1L MoSi₂N₄ on a Td-MoTe₂ electrode by ML-r2SCAN+rVV10 -> W_ad (unrelaxed) 0.3 J/m2
1L PbI₂ on an Au(111) electrode by ML-r2SCAN+rVV10 -> W_ad (unrelaxed) 0.4 J/m2
monolayer SnO on Nb2CS2 by ML-r2SCAN+rVV10 -> W_ad (unrelaxed) 0.3 J/m2
1L α-In₂Se₃ (tetrahedral In down) on a Ti₂CCl₂ electrode by ML-r2SCAN+rVV10 -> W_ad (unrelaxed) 0.2 J/m2